The numbers that follow are not calculations or measurements: all are machine-learned estimates of what the specified method would give. Some random noise has been added.

If ML-predicted r²SCAN is used for the RuAl(110)/Al2O3(100) (β-gallia structure) interface after the addition of carbon at 8.2 atoms per nm² (remark: not checked against measurements), the resulting work of separation after relaxation is 0.14 J m-2.
This section concerns Fe(110) on NiGe(210) (MnP structure) with nitrogen at a coverage of 1/3 ML between them (remark: this method has passed no lab check, and failed one on pairs that react), whose relaxed work of separation in ML-predicted r2SCAN+rVV10 is 2.29 J m-2.
For an overlayer of Ag(001) on IrO2(100) (rutile structure) with sulfur at 1.10 monolayer coverage at the buried interface (remark: this method has passed no lab check, and failed one on pairs that react), the relaxed separation energy per unit area expected from ML-predicted r2SCAN+rVV10 is 1.7 J m-2.
In the ML-predicted r2SCAN+rVV10 description of Au(111) on Si-ended La2SiO5(010) (X1 oxyorthosilicate structure) with 8.1 atoms of titanium per square nanometre between them (remark: this method failed a lab check: a work of adhesion's change between two substrates), the relaxed separation work is about 2.0 J m-2.
Modelling Zn(0001) bonded to YF3(010) (β-YF3 structure) with silicon at 0.60 monolayer coverage in between (remark: this method failed a lab check: a work of adhesion's change between two substrates) with ML-predicted r2SCAN+rVV10, one finds that the work of separation (relaxed, with the impurity staying on whichever surface gives the lower energy) is 0.4 J m-2.
The relaxed work of separation (impurity left on the energetically preferred surface) for Au(001) in contact with Ru-ended RuSi(111) (caesium chloride structure) across an interface containing 2.6e14 boron atoms per square centimetre (remark: this method has passed no lab check, and failed one on pairs that react), according to ML-predicted r2SCAN+rVV10, is about 2.8 J m-2.
Entry for B-ended TaB2(0001) (aluminium diboride structure) covered first with 0.86 ML of fluorine and then with Pb(111) (remark: this method has passed no lab check, and failed one on pairs that react): ML-predicted r2SCAN+rVV10 work of separation (relaxed, with the impurity staying on whichever surface gives the lower energy) = about 0.9 J m-2.
With the ML-predicted r²SCAN functional, the work of separation (relaxed, with the impurity staying on whichever surface gives the lower energy) for Mo(110) on Sc2O3(110) (bixbyite structure) with fluorine at a coverage of 1/4 ML between them (remark: not checked against measurements) works out to 1.3 J m-2.
ML-predicted r2SCAN+rVV10 puts the relaxed adhesion energy (work per area to split the interface, minimized over which surface keeps the impurity) for an interface holding nitrogen at 6.9 atoms per nm² between Cu(111) and RhSi(001) (FeSi structure) (remark: this method has passed no lab check, and failed one on pairs that react) at 1.7 J m-2.
Based on ML-predicted r2SCAN+rVV10, the work of adhesion (energy per area to part the interface into relaxed surfaces, leaving the impurity where the energy is lower) for Pd(001) bonded to RuO2(110) (rutile structure) with an amount of boron equivalent to 0.31 ML in between (remark: this method has passed no lab check, and failed one on pairs that react) is estimated at about 2.08 J m-2.
For reference, the ML-predicted r2SCAN+rVV10 interfacial work of separation (both surfaces relaxed, impurity retained by the one that binds it more strongly) for the V(110)/PbF2(111) (fluorite structure) stack with 5.5e14 chlorine atoms per square centimetre between the layers (remark: this method failed a lab check: a work of adhesion's change between two substrates) is 1.0 J m-2.
In the ML-predicted r2SCAN+rVV10 description of the Sc(0001)-on-In2O3(110) (bixbyite structure) interface carrying 5.5 carbon atoms per square nanometre (remark: this method failed a lab check: a work of adhesion's change between two substrates), the work of separation (relaxed, with the impurity staying on whichever surface gives the lower energy) is about 5.7 J m-2.
